# A fitted model's guesses for real and hypothetical materials (not calculations)

| Formula | Space group | Case | Method | Remark | E_vac − E_VBM [eV] |
|---|---|---|---|---|---|
| CaSn2S5 | Pccn | (001) surface, from the bulk band edges | ML-HSE06 hybrid DFT | - | 6.98 |
| double perovskite Ca2ScNbO6(011) surface | - | from the bulk band edges | ML-r2SCAN meta-GGA | - | 5.31 |
| KUBS4 | P21/m | (001) surface, from the bulk band edges | ML-HSE06 hybrid DFT | - | 3.85 |
| LaCuO2(01-12) surface | R-3m, rhombohedral | from the bulk band edges | ML-r2SCAN meta-GGA | - | 4.43 |
| NaScO2(01-18) surface | R-3m, rhombohedral | from the bulk band edges | ML-r2SCAN meta-GGA | - | 5.05 |
| Cu2FeGeSe4(100) surface | Pmn21, orthorhombic | from the bulk band edges | ML-r2SCAN meta-GGA | - | 5.28 |
| FeOsO4 | P21212 | (001) surface, from the bulk band edges | ML-r²SCAN+U | - | 6.10 |
| CsPd2O3(10-14) surface | R-3m, rhombohedral | from the bulk band edges | ML-HSE06 hybrid DFT | - | 4.91 |
| FeS2(001) surface | P21/c, monoclinic | from the bulk band edges | ML-HSE06 hybrid DFT | - | 6.06 |
| Ba3MoO6 | P21/c | (010) surface, from the bulk band edges | ML-r2SCAN meta-GGA | - | 5.41 |
| Al2Si4O11(001) surface | P-1, triclinic | from the bulk band edges | ML-HSE06 hybrid DFT | - | 8.00 |
| Mg3Al2O6(112) surface | I4/mmm, tetragonal | from the bulk band edges | ML-HSE06 hybrid DFT | - | 5.79 |
| ordered RbI0.8Br0.2(011) surface | Immm, orthorhombic | from the bulk band edges | ML-r²SCAN+rVV10 | - | 5.71 |
| LuSnSbO6(0001) surface | P312, trigonal | from the bulk band edges | ML-HSE06 hybrid DFT | - | 7.63 |
| TbNiSb(111) surface | F-43m, cubic | from the bulk band edges | ML-r2SCAN meta-GGA | 4f levels left out | 3.99 |
| BaCrO3(20-1) surface | C2/m, monoclinic | from the bulk band edges | ML-HSE06 hybrid DFT | - | 4.47 |
| Ba2Mo3O10 | C2/m | (001) surface, from the bulk band edges | ML-HSE06 hybrid DFT | - | 5.27 |
| Ca5Ga2P6(100) surface | P21/c, monoclinic | from the bulk band edges | ML-r²SCAN+rVV10 | - | 3.02 |
| (CO2)3(Cl2) | R-3c, rhombohedral | (01-12) surface plane, from the bulk band edges | ML-HSE06 hybrid DFT | - | 8.56 |
| FrSbF6(201) surface | C2, monoclinic | from the bulk band edges | ML-r2SCAN meta-GGA | - | 9.80 |
| SrMg2P2(0001) surface | P-3m1, trigonal | from the bulk band edges | ML-HSE06 hybrid DFT | - | 4.13 |
| CuBaF4 | C2/c | (101) surface, from the bulk band edges | ML-HSE06 hybrid DFT | - | 7.99 |
| Cd2Ge3O8(310) surface | C2/m, monoclinic | from the bulk band edges | ML-HSE06 hybrid DFT | - | 8.22 |
| Y3CuO5(20-21) surface | P63/mmc, hexagonal | from the bulk band edges | ML-r2SCAN meta-GGA | - | 4.42 |
| La2SeO6(112) surface | I41/acd, tetragonal | from the bulk band edges | ML-HSE06 hybrid DFT | - | 7.22 |
| CaDy2O4(511) surface | Fd-3m, cubic | from the bulk band edges | ML-r2SCAN meta-GGA | 4f levels left out | 4.91 |
| Mg4Ta2O9(001) surface | P21/c, monoclinic | from the bulk band edges | ML-r2SCAN meta-GGA | - | 6.76 |
| Na6FeO4(10-10) surface | P63mc, hexagonal | from the bulk band edges | ML-HSE06 hybrid DFT | - | 2.36 |
| CuRhO2(11-20) surface | R-3m, rhombohedral | from the bulk band edges | ML-HSE06 hybrid DFT | - | 5.61 |
| GeSiTe2Se2(201) surface | C2, monoclinic | from the bulk band edges | ML-HSE06 hybrid DFT | - | 5.86 |
| La3BiS3(100) surface | P213, cubic | from the bulk band edges | ML-HSE06 hybrid DFT | - | 4.06 |
| C9H6CdAs6O2 | C2/m | (001) surface, from the bulk band edges | ML-r²SCAN+rVV10 | - | 4.80 |